ML estimates for possibly hypothetical materials.

HfMo2/SiGe(110) metal-semiconductor junction | ML-r2SCAN with HSE06 band edges (remark: this method failed a lab check) | φ_Bn 0.54 eV
Ni3Sn4/AlSb(110) metal-semiconductor junction | ML-r2SCAN with HSE06 band edges (remark: this method failed a lab check) | φ_Bn 0.98 eV
Ti2N/H-terminated diamond(100) metal-semiconductor junction | ML-r2SCAN with HSE06 band edges (remark: this method failed a lab check) | φ_Bn 4.73 eV
NbPt2/AlAs(001) metal-semiconductor junction | ML-r2SCAN with HSE06 band edges (remark: this method failed a lab check) | φ_Bn 0.92 eV
ErBi/Si(100) metal-semiconductor junction, with Mo segregated at the interface | ML-r2SCAN with HSE06 band edges (remark: this method failed a lab check; 4f levels left out) | φ_Bn 0.35 eV
TaIr on AlP(001) | ML-r2SCAN with HSE06 band edges (remark: this method failed a lab check) | φ_Bn 0.63 eV
Zn/AlN(000-1) metal-semiconductor junction | ML-r2SCAN with HSE06 band edges (remark: this method failed a lab check) | φ_Bn 3.04 eV
FeAl/Si(100) metal-semiconductor junction | ML-r2SCAN with HSE06 band edges (remark: this method failed a lab check) | φ_Bn 0.44 eV
V2AlC/O-terminated diamond(100) metal-semiconductor junction | ML-r2SCAN with HSE06 band edges (remark: this method failed a lab check) | φ_Bn 3.39 eV
V3Rh on GaN(000-1) | ML-r2SCAN with HSE06 band edges (remark: this method failed a lab check) | φ_Bn 1.08 eV
Rh2Sb on O-terminated diamond(001) | ML-r2SCAN with HSE06 band edges (remark: this method failed a lab check) | φ_Bn 2.83 eV
VCoSi/AlGaN2(0001) metal-semiconductor junction | ML-r2SCAN with HSE06 band edges (remark: this method failed a lab check) | φ_Bn 1.27 eV
BaSi on c-BN(001) | ML-r2SCAN with HSE06 band edges (remark: this method failed a lab check) | φ_Bn 2.89 eV
TiSe/AlGaN2(0001) metal-semiconductor junction | ML-r2SCAN with HSE06 band edges (remark: this method failed a lab check) | φ_Bn 0.73 eV
Mo8P5/Si(111) metal-semiconductor junction | ML-r2SCAN with HSE06 band edges (remark: this method failed a lab check) | φ_Bn 0.51 eV
Nb5Si3/4H-SiC(0001) metal-semiconductor junction | ML-r2SCAN with HSE06 band edges (remark: this method failed a lab check) | φ_Bn 1.27 eV